crystal  symmetry  theory  widest phonon gap [cm-1]
Ba₂CS₃F₂  R3̄c, rhombohedral  ML-r2SCAN  490
radium calcium telluride (Ra₂CaTe₃)  Immm, orthorhombic  ML-r2SCAN+rVV10  1
CuFe₂P₂H₂O₁₀  P2/c, monoclinic  ML-r2SCAN+U  2266
barium hafnium ruthenium oxide (Ba₂HfRuO₆)  R3̄, rhombohedral  ML-r2SCAN  95
titanium tantalum carbide (Ti₄TaC₄)  I4/m, tetragonal  ML-r2SCAN  131
NaInF6  R-3  ML-r2SCAN  140
ZnAlSbTe  Pmm2  ML-r2SCAN  81
calcium lutetium vanadium oxide (Ca₂LuVO₆)  P2₁/c, monoclinic  ML-r2SCAN  99
SbOF  P21  ML-r2SCAN+rVV10  47
BaIr2In3  P6/mmm  ML-r2SCAN  3
InNaSiGeO₆  R3m, rhombohedral  ML-r2SCAN+rVV10  49
Li4Ba3P4  Immm  ML-r2SCAN  29